ML estimates for possibly hypothetical materials.

β-Al1.25In0.5Ga0.25O3/β-In0.5Al0.5GaO3 heterojunction on β-Ga2O3(010) by an ML model of a dielectric-dependent hybrid + SOC (remark: this method failed a lab check) => valence band step from β-Al0.5In0.5GaO3 to β-Al1.25In0.5Ga0.25O3 -0.35 eV
KSb0.75Ta0.25O3/NaNbO3 heterojunction on KTa0.5Nb0.5O3(001) by an ML model of a dielectric-dependent hybrid + SOC (remark: this method failed a lab check) => valence band step from NaNbO3 to KTa0.25Sb0.75O3 -0.50 eV